Output of a DFT surrogate (not simulated directly)

1. sodium scandium diphosphate (NaScP₂O₇) (P2₁, no. 4): ML-DFT (r2SCAN) mean longitudinal polar phonon 68 meV
2. Ga₂Sr₃Ge₃O₁₂ (Ia-3d, no. 230): ML-DFT (r2SCAN) mean longitudinal polar phonon 67 meV
3. LaScO2S (P4mm): ML-DFT (r2SCAN) mean longitudinal polar phonon 56 meV
4. strontium magnesium fluoride (SrMgF₄) (Cmc2₁, no. 36): ML-DFT (r2SCAN) mean longitudinal polar phonon 41 meV
5. DyO₂H₂F (P2₁/m, no. 11): ML-r2SCAN+rVV10 and r2SCAN mean longitudinal polar phonon 57 meV
6. Sn(SCP)As (Pnma): ML-r2SCAN+rVV10 and r2SCAN mean longitudinal polar phonon 23 meV
7. Mg₃Na₂F₈ (I4₁/amd, no. 141): ML-DFT (r2SCAN) mean longitudinal polar phonon 54 meV
8. Ca2MgSbAs (Cmc21): ML-r2SCAN+rVV10 and r2SCAN mean longitudinal polar phonon 27 meV
9. Al₂Ge₂O₇ (P2₁/c, no. 14): ML-DFT (r2SCAN) mean longitudinal polar phonon 78 meV
10. BaGe₂P₂ (P4₂mc, no. 105): ML-DFT (r2SCAN) mean longitudinal polar phonon 23 meV
11. double perovskite ZrMgLa₂O₆: ML-DFT (r2SCAN) mean longitudinal polar phonon 68 meV
12. Nd12Si9Au2S37 (P63mc): ML-r2SCAN+rVV10 and r2SCAN mean longitudinal polar phonon 29 meV
13. AgAlSi2As4 (I-4): ML-r2SCAN+rVV10 and r2SCAN mean longitudinal polar phonon 41 meV
14. MgTm₄C₂S₂Br₂ (P-3m1, no. 164): ML-r2SCAN+rVV10 and r2SCAN mean longitudinal polar phonon 43 meV
15. Al₂HfSr₈Si₂S₁₇ (P-62m, no. 189): ML-r2SCAN+rVV10 and r2SCAN mean longitudinal polar phonon 32 meV
16. La2ZnZrO6 (P21/c): ML-DFT (r2SCAN) mean longitudinal polar phonon 66 meV